Estimated by a model fitted to DFT

{"formula": "monoclinic HfO2", "case": "nearest-neighbour pair of Nb occupying one Hf site and W substituting for Hf", "xc": "ML-predicted HSE06", "remark": "shallow levels aren't counted", "energy of the +2/+1 transition above the valence band top [eV]": 3.3}